# Approximate values from a learned model for materials that may not exist (not simulated directly)

Sr4LaZr2In7Pd4 (P-4m2)
functional: ML-r2SCAN meta-GGA
predicted Eg: 0.0 eV